| crystal | symmetry | functional | remark | result |
|---|---|---|---|---|
| strontium on top of H-terminated diamond(111) | - | ML-r2SCAN | - | interfacial energy -0.70 J m⁻² |
| melt-quenched amorphous GaPTe (atomic ratio Ga:P:Te = 22:53:25) | - | ML-r2SCAN with HSE06's shift | a learned potential made the glass; this method failed a lab check | estimated Tauc gap energy ET 0.94 eV |
| Pt3Te4(0001) deposited on titanium dioxide (101) [I41/amd] | - | ML-r2SCAN+rVV10 with HSE06 band edges | this method failed a lab check | electron Schottky barrier 0.29 eV |
| orthorhombic lutetium scandate (LuScO3) | Pnma | ML-r2SCAN | - | estimated band gap 5.08 eV |
| Mg2CrN3 | Pmm2 | ML-r2SCAN+rVV10 | - | E_f -0.80 eV atom⁻¹ |
| tetragonal Ti2NiAl9 | P4/mmm | ML-r2SCAN | - | unscreened plasma frequency 3.91 eV |
| GaSb/In0.625Al0.375Sb on AlSb(001) | - | ML-HSE06 + spin-orbit coupling | this method failed a lab check | valence band offset of the first layer with respect to the second layer 0.04 eV |
| cubic ordered Cd0.75Zn0.25S(100) surface | P-43m | ML-r2SCAN+rVV10 | - | ionization potential 5.87 eV |